Surrogate-model predictions

With surrogate HSE06, we obtain for Nb on Al's site next to a vacancy of Al in θ-Al2O3 a Fermi-level-dependent binding energy at the conduction band's bottom of 0.01 eV. Calculations on interstitial Na next to interstitial O in α-quartz SiO2 with ML-HSE06 yield an association energy for Na_i(+1) + O_i(0) → Na_i–O_i(+1) of 0.22 eV. With ML-estimated HSE06, we obtain for C substituting for O and Fe occupying one Hf site on neighbouring sites in HfO2 [Pca21] a binding energy (positive if they attract) (C_O(-2) + Fe_Hf(-1) → C_O–Fe_Hf(-3)) of -0.03 eV. Calculations on a nearest-neighbor pair of an extra, interstitial hydrogen atom and substitutional calcium on the cadmium sublattice in zinc-blende CdTe with surrogate HSE06 yield a defect-pair binding energy for Ca_Cd(0) + H_i(+1) → Ca_Cd–H_i(+1) of 0.21 eV. With ML-HSE06, we obtain for substitutional Ti on the Al sublattice paired with a V_O vacancy in rhombohedral LaAlO3 [R-3c] a binding energy when E_F lies at the conduction band's bottom of 0.36 eV. With ML-predicted HSE06, we obtain for Ba on Si's site next to Ga on Si's site in beta-Si3N4 (remark: shallow levels aren't counted) a transition level below conduction band (+1/0) of 5.11 eV. With ML-HSE06, we obtain for a complex of one Be atom in place of a host Si atom and a single N interstitial at nearest-neighbour separation in 4H-SiC a binding energy of the complex formed via Be_Si(0) + N_i(+1) → Be_Si–N_i(+1) of 3.28 eV. Calculations on Al on the Ti site paired with an Y_Ti substitution in anatase TiO2 with ML-HSE06 (remark: shallow levels aren't counted) yield a CBM-referenced depth of ε(+1/0) of 2.92 eV. With ML-predicted HSE06, we obtain for one Fe atom in place of a host La atom directly beside As at a site normally held by La in hexagonal La2O3 an energy gain upon As_La(0) + Fe_La(-1) → As_La–Fe_La(-1) of 0.48 eV. Calculations on Mg substituting for Al beside Cl substituting for N in wurtzite AlN [P63mc] with surrogate HSE06 (remark: shallow levels aren't counted) yield a +1/0 thermodynamic level (from VBM) of 5.26 eV. With ML-predicted HSE06, we obtain for a complex of phosphorus in place of one oxygen atom and yttrium substituting for magnesium in rock-salt MgO a fixed-charge binding energy for P_O(+3) + Y_Mg(+1) → P_O–Y_Mg(+4) of -1.05 eV. Calculations on the F interstitial [-1] in tetragonal SrTiO3 with ML-estimated HSE06 yield a migration barrier of 0.85 eV. Calculations on Se migration by the vacancy mechanism in HfSiO4 [I41/amd] (zircon-type, on O's site, paired with a vacancy of O, charge 0) with estimated HSE06 yield a kinetic barrier to long-range diffusion of 4.38 eV. Calculations on the B_Ge-Cr_Si complex in zinc-blende SiGe (an ordered alloy) with ML-estimated HSE06 (remark: shallow levels aren't counted) yield a (0/-1) level measured from the valence band maximum of 0.34 eV. With ML-estimated HSE06, we obtain for interstitial Cu paired with the P-on-N substitution at nearest-neighbour distance in wurtzite GaN a binding energy of the neutral pair of 0.31 eV. With ML-HSE06, we obtain for a vacant N site as a nearest neighbour of Hf substituting for B in hexagonal BN (remark: shallow levels aren't counted) a thermodynamic charge transition level (+1/0) from the valence band of 2.53 eV. With surrogate HSE06, we obtain for a Cu atom occupying a Ga site beside Be in place of one Ga atom in β-Ga2O3 a E_B (neutral) of 0.55 eV. With surrogate HSE06, we obtain for H at an interstitial site in the first coordination shell of Mo at a site normally held by C in diamond (C) (remark: shallow levels aren't counted) a ε(0/-1) above the valence band maximum of 4.65 eV. With surrogate r2SCAN, we obtain for Be in interstitial configuration with charge +2 in BAs (zinc-blende) a migration barrier of 1.03 eV. With ML-predicted r2SCAN, we obtain for B_Ni–V_Ni pair in NiSi2 (fluorite-type) an activation energy for migration of 2.52 eV. With ML-predicted HSE06, we obtain for a complex of a vacant Si site and the Mn-on-Si substitution at nearest-neighbour separation in silicon a fixed-charge binding energy (q = -1) of 2.32 eV. Calculations on H_int^-1 in GeO2 [P42/mnm] (rutile) with estimated r2SCAN yield an activation energy for migration of 0.85 eV. With estimated r²SCAN, we obtain for vacancy-mediated vanadium diffusion on the Ge sublattice in cubic Ge [Fd-3m, No. 227] (diamond-cubic, q=+2) a migration barrier of 1.4 eV. Calculations on Ag interstitial, q = 0 in ZrO2 (monoclinic) with surrogate HSE06 yield a kinetic barrier to long-range diffusion of 2.01 eV. Calculations on F on Se's site next to Sc on Zn's site in zinc-blende ZnSe with ML-predicted HSE06 yield a binding energy of the neutral pair of 1.29 eV. With ML-predicted HSE06, we obtain for interstitial Be next to interstitial Cr in 2H-WS2 [P63/mmc] a binding energy with the Fermi level at the conduction band's bottom of 0.74 eV. With ML-predicted HSE06, we obtain for the 1NN complex of one K atom in an interstitial position with Be substituting for Mo in bulk 2H-MoS2 a binding energy at E_F = the conduction band's bottom of 1.54 eV. Calculations on the nearest-neighbour pair of Cl occupying one Sb site and an empty Ga lattice site in zinc-blende GaSb [F-43m] with ML-estimated HSE06 yield a binding energy at E_F = mid-gap of 2 eV. With ML-predicted r2SCAN, we obtain for W on the Sn site paired with a Sn vacancy in charge state -3 in SnO2 [P42/mnm] (rutile) an energy barrier for diffusion (excluding formation) of 3.7 eV. With estimated r2SCAN, we obtain for Cl_As–V_As pair in the -1 charge state in AlAs (zinc-blende) a migration barrier of 3.17 eV. With estimated HSE06, we obtain for a gallium vacancy next to an extra, interstitial nickel atom in zinc-blende GaAs [F-43m] an association energy for v_Ga(0) + Ni_i(+1) → v_Ga–Ni_i(+1) of 1.34 eV. Calculations on Si in place of one Ga atom next to Sr at a Ga site in crystalline InGaZnO4, with Ga and Zn ordered in rows with ML-estimated HSE06 yield a binding energy (Fermi level at the conduction band's bottom) of 0.58 eV.